These calculated values have been blurred a little, so none is exact.

The approximate r2SCAN+rVV10 with HSE06 band edges result for the conduction band offset of the top layer with respect to the bottom layer of 1L-GaSe/1L-ZrNBr is about 1.29 eV.
This section concerns 1L-InSe/1L-WSTe, whose conduction band offset of the top layer with respect to the bottom layer in approximate r2SCAN+rVV10 with HSE06 band edges is about -0.87 eV.
The conduction band offset of the top layer with respect to the bottom layer for 1L-WSeTe/1L-PdS2, according to approximate r2SCAN+rVV10 with HSE06 band edges, is 0.63 eV.
For reference, the approximate r2SCAN+rVV10 with HSE06 band edges conduction band offset of the top layer with respect to the bottom layer for WSe2 on CdI2 is -0.1 eV.
